Estimates, from a fitted model

Columns: ML-estimated band gap [eV]; ML-estimated thermal conductivity [W/(m K)]; ML-estimated mean atomic volume [Å³]
Hg$_4$MoS$_6$ is 1.93 0.80 23.5
NaSbTe$_2$O$_7$ is 3.86 1.8 14.44
Sr$_5$Ta$_{3.86}$P$_{0.14}$O$_{15}$ is 4.38 1.7 13.34
Ba$_2$MgS$_3$ is 3.62 1.4 27.5
La$_3$AlS$_6$ is 2.84 1.4 24.0
Li0.37Cu1.63ZnGeS4 is 2.23 2.3 18.89
ZnCl$_{1.6}$I$_{0.4}$ is 5.32 1.1 28.4
Ta$_7$Cu$_3$O$_{4.75}$S$_{14.25}$ is 1.13 2.8 17.63
Ba$_{0.94}$Ca$_{0.06}$Mg$_2$As$_2$ is 1.51 3.9 26.7
LiAlP2O7 is 8.44 3.8 10.44
Ir0.99Al0.01S2 is 0.90 15 16.58
Ti$_{0.4}$Ru$_{0.6}$O$_2$ is 0.48 10 10.49
CsZn2CoBr2S3 (R32) is 2.66 1.1 26.7
AlPt$_{0.08}$Sb$_{0.92}$ is 1.20 6.5 27.0
Zn$_2$GeSb$_4$S$_{10}$ is 1.89 0.9 23.4
orthorhombic Na$_2$ZnSn$_{2.82}$Ge$_{0.18}$Se$_8$ (P2$_1$2$_1$2$_1$) is 2.04 0.8 28.5